Learned estimates of DFT results for possibly hypothetical materials (not simulated directly):

With ML-DFT (r2SCAN), we obtain for AlNiTa (Ama2) a formation energy per atom of -0.43 eV atom⁻¹.